# Machine-learning estimates for possibly hypothetical materials (not first-principles results)

- Cu4Si3Ge3O16 (C2/m), at 300 K: ML-r2SCAN k_L (no isotope scattering) 6.2 W/mK
- CaAgAs (P6_3/mmc): ML-r2SCAN+rVV10 estimated band gap 0.07 eV
- Pd3Sb (Pmma), neutral palladium vacancy, in the palladium-rich limit: ML-r2SCAN formation energy E_f 0.57 eV
- Pm-3m RuAl(100) on I4/mmm Sr2ZnN2(001), fit 3: ML-r2SCAN+rVV10 with HSE06 band edges (remark: this method failed a lab check) electron injection barrier 0.52 eV
- (010)-oriented ordered Mg0.5Zn0.5Te surface (Cm): ML-r2SCAN+rVV10 E_surf 0.43 J m⁻²
- bilayer Zr5As2Te4: ML-r2SCAN+rVV10 (remark: this method failed a lab check) work of separation W_sep 0.382 J m⁻²
- Y2OsC2 (Pnma): ML-r2SCAN compression modulus 132 GPa
- BiTePd2S2 (P2_13): ML-r2SCAN bulk resistivity at room temperature 83 μΩ·cm
- tetragonal Ba2TiSi2O8(100)/trigonal BaMg2Sb2(0001) interface: ML-r2SCAN+rVV10 (remark: this method failed a lab check) W_sep 0.85 J m⁻²
- tetragonal MnPt(110)/tetragonal BaTe3(100) interface: ML-r2SCAN+rVV10 (remark: this method failed a lab check) W_sep 1.77 J m⁻²
- Zr3Co8Ga (R3m): ML-r2SCAN plasma frequency 2.37 eV
- YInGeS4 (P2_1): ML-r2SCAN+rVV10 modulus of rigidity (G) 16.2 GPa
- GaSb0.375As0.625/InP0.0625As0.9375 heterostructure (substrate: InP(110)): ML-HSE06 + SOC (remark: this method failed a lab check) valence band offset E_v(GaAs0.625Sb0.375) − E_v(InAs0.9375P0.0625) 0.18 eV
- CoTe3W3O13 (P-4m2): ML-r2SCAN+U and HSE06 high-frequency dielectric constant ε_∞ 5.19
- single-layer BiOBr/PtTe interface: ML-r2SCAN+rVV10 with HSE06 band edges (remark: this method failed a lab check) electron injection barrier -0.04 eV
- Sr4Ca2Fe3Te6Se3Br3 (P2_1/c): ML-r2SCAN compression modulus 31.5 GPa
- Y4NiRu2 (R-3m): ML-r2SCAN plasma frequency 3.25 eV
- SiPt3W8 (P-3m1), V_W migration, path: the easiest: ML-r2SCAN on a learned potential's paths E_mig 2.46 eV
- β-Ga1.75In0.25O3/β-Al1.25In0.25Ga0.5O3 heterostructure (substrate: β-In0.25Ga1.75O3(−201)): an ML model of a dielectric-dependent hybrid + SOC (remark: this method failed a lab check) valence band offset E_v(β-In0.25Ga1.75O3) − E_v(β-Al1.25In0.25Ga0.5O3) 0.24 eV
- Y30Zn9Ge2Os3Au2 (P-6m2): ML-r2SCAN plasma frequency 1.36 eV
- Mg3Rh4In (R-3m): ML-r2SCAN enthalpy of formation -0.53 eV per atom
- Co3Cu3Ge4Te24 (P-6c2): ML-evGW0 estimated band gap 0.46 eV
- crystalline Tc3Ta/amorphous HfO2, with 4.5 interfacial O atoms per nm²: ML-r2SCAN (remark: a learned potential made the glass; this method failed a lab check) effective workfunction Φ_eff 4.40 eV
- a-Si0.72Al0.15Zr0.13O0.72N0.81: ML-r2SCAN+rVV10 (remark: a learned potential made the glass) modulus of elasticity in tension 164 GPa
- Ca2IrIn8 (P4/mmm): ML-r2SCAN+rVV10 modulus of rigidity (G) 34.1 GPa
- a-Ta9C80H11 (at.%, 2.801 g/cm3): ML-r2SCAN+rVV10 (remark: a learned potential made the glass) formation energy per atom (E_form) 0.47 eV per atom
- ZnGe2P2 (C2): ML-r2SCAN+rVV10 enthalpy of formation -0.18 eV per atom
- Y6RhSe3S2 (C2/m): ML-r2SCAN plasma frequency 2.54 eV
- CaSb/amorphous HfO2: ML-r2SCAN (remark: a learned potential made the glass; this method failed a lab check) effective workfunction Φ_eff 3.46 eV
- Cd2NiUO6 (P4/ncc): ML-r2SCAN+U, with HSE06's ε∞ static dielectric constant κ 15.3
- NbCr2C4 (Immm): ML-PBEsol bulk resistivity at room temperature 41.2 μΩ·cm
- Cu5Co2Ge (I4/mmm): ML-r2SCAN enthalpy of formation 0.06 eV per atom